Estimated by a model fitted to DFT

[surrogate r²SCAN+rVV10] V (110) on top of corundum-type In2O3 (0001) (remark: this method failed a lab check: a work of adhesion's change between two substrates): work of separation (WoS) = 4.6 J m-2
[surrogate r²SCAN+rVV10] cubic K3OI (100) on monoclinic BiVO4 (010): work of interfacial separation = 1.6 J m-2
[surrogate r²SCAN+rVV10] cubic TiIr3 (110) on tetragonal SnO2 (110) (remark: this method failed a lab check: work of separation): work of interfacial separation = 2.1 J m-2
[surrogate r²SCAN+rVV10] R-3m HgIn(10-14) on Fm-3m CaSe(100) (remark: this method failed a lab check: work of separation): work of interfacial separation = 0.5 J m-2